Estimates, from a fitted model

Columns: ML-estimated surface electron affinity [eV]; ML-estimated enthalpy of formation ΔH_f [eV/atom]; ML-estimated Knoop hardness [GPa]
H$_{5}$PbCN$_{2}$O$_{3}$ (Pm$\bar{3}$m, no. 221), 2.5 -0.66 1.06
EuScTe2O9, 5.2 -2.26 8.1
RbHo2Na3S5, 1.8 -1.86 1.88
FeH$_{9}$C$_{2}$SeBr$_{6}$, 3.8 -0.41 1.13
CdH$_{4}$C$_{3}$N$_{3}$BrO (P2$_{1}$/c, no. 14), 3.0 -0.22 1.36
C$_{2}$Sn$_{0.9}$Zn$_{1.1}$, 3.8 0.45 7.4
Pm-3m CH6NSiBr3, 2.6 -0.54 0.90
CCl3H5N2Sn, 3.4 -0.49 0.91
Na$_{2}$Zn$_{3}$Si$_{2}$S$_{8}$, 2.7 -1.08 2.73
CsAg, 1.7 0.00 0.498
CH$_{6}$NGeI$_{3}$, 3.8 -0.28 1.13
La$_{0.94}$Er$_{0.06}$P, 3.4 -1.73 4.69
Cs₂Li₅EuSb₃, 2.3 -0.79 1.89
ordered Zn$_{0.5}$Hg$_{0.5}$C$_{2}$O$_{2}$N$_{2}$, 3.0 -0.44 2.63
Sr$_{9}$Ta$_{4}$O$_{19}$, 0.10 -3.28 6.2
Rb₂CsZn₆As₄Sb, 2.0 -0.46 2.59
Cd$_{2}$O (Pn$\bar{3}$m, no. 224), 4.2 -0.70 2.06
Nd2(CO2)3, 1.8 -2.43 4.29
Na$_{9}$P$_{3}$As$_{4}$Te$_{6}$, 3.0 -0.60 1.63
Be2Cd3O5, 4.3 -1.96 6.6
SrLi$_{6}$Ge$_{3}$O$_{10}$, 1.6 -2.37 4.98
CsBe$_{3}$HgBr$_{9}$, 3.5 -1.25 0.93
SbBr$_{5}$, 5.0 -0.47 0.55
KS$_{3}$, 2.8 -0.63 0.94